cubic ErSb(100) grown on cubic NiAl(110) by ML-r2SCAN+rVV10 (remark: this method failed a lab check) => work per unit area to separate the interface into two free surfaces 1.6 J m⁻²
F-43m SiGe(110) on I41/a BaWO4(001) by ML-r2SCAN+rVV10 (remark: this method failed a lab check) => work per unit area to separate the interface into two free surfaces 0.8 J m⁻²
cubic KBr(100) grown on cubic PbS(110) by ML-r2SCAN+rVV10 (remark: this method failed a lab check) => work per unit area to separate the interface into two free surfaces 0.3 J m⁻²
cubic Mg₃NF₃(100) grown on cubic InP(110) by ML-r2SCAN+rVV10 (remark: this method failed a lab check) => work per unit area to separate the interface into two free surfaces 0.5 J m⁻²
tetragonal NbTe₄(100) grown on TiO₂(110) (P4₂/mnm) by ML-r2SCAN+rVV10 (remark: this method failed a lab check) => work per unit area to separate the interface into two free surfaces 0.3 J m⁻²
bixbyite Tm₂O₃(110) grown on wurtzite-derived Zn₂PN₃(100) by ML-r2SCAN+rVV10 (remark: this method failed a lab check) => work per unit area to separate the interface into two free surfaces 1.7 J m⁻²
tetragonal Ni₃P(110) grown on trigonal BaMg₂Bi₂(101̄1) by ML-r2SCAN+rVV10 (remark: this method failed a lab check) => work per unit area to separate the interface into two free surfaces 1.3 J m⁻²
R-3m RbYS2(0001) on P42/nmc ZrO2(101) by ML-r2SCAN+rVV10 (remark: this method failed a lab check) => work per unit area to separate the interface into two free surfaces 0.2 J m⁻²